# Surrogate-model predictions for known or invented materials (not simulated directly)

With ML-r²SCAN and r²SCAN+rVV10, we obtain for Cs2MgSiTe4 (P2/c, no. 13) a static dielectric constant of 8.2.

Calculations on BaBi2Ga2O7 (C2, no. 5) with ML-r²SCAN yield a static dielectric constant of 11.5.

With ML-r²SCAN, we obtain for LaMgVO5 (P4/nmm, no. 129) a static dielectric constant of 12.1.

With ML-r²SCAN, we obtain for CsLi2Br3·2H2O (C2/c, no. 15) a static dielectric constant of 6.7.

With ML-r²SCAN, we obtain for Ba3Ac4La8Ti12O45 (P-1, no. 2) a static dielectric constant of 85.

Calculations on La2GaAlTe6 (P2_1/c, no. 14) with ML-HSE06 yield a static dielectric constant of 20.3.

Calculations on Hf(CN2)Cl2 (Cmmm, no. 65) with ML-r²SCAN yield a static dielectric constant of 8.9.

Calculations on Li5TlTc2I14 (I4/mcm, no. 140) with ML-r²SCAN and r²SCAN+rVV10 yield a static dielectric constant of 14.4.